A (101) slab of tetragonal Li₄I₅ in I4/m was studied in ML-DFT (r2SCAN), where its ionization potential equals 6.3 eV. Within ML-DFT (r2SCAN), a (001) slab of tetragonal BaRu₂P₂ in I4/mmm is found to have a ΔE_H₂O* (r2SCAN) of -0.8 eV. Within ML-r2SCAN+rVV10 with HSE06 band edges, CaFe2O4-type SrIn₂O₄(100) covered by cubic Ca(110) (remark: this method failed a lab check) is found to have a ΦBn of -0.4 eV. Within ML-DFT (r2SCAN), La-doped Ti at 550 K is found to have a free energy of grain boundary segregation of -0.4 eV.